Machine-learning estimates, not calculations

ML-estimated HSE06 gives Si-site Li complexed with Si-site P in α-quartz silicon dioxide (remark: shallow levels aren't counted) a (+2/+1) defect level below the bottom of the conduction band of 7.4 eV.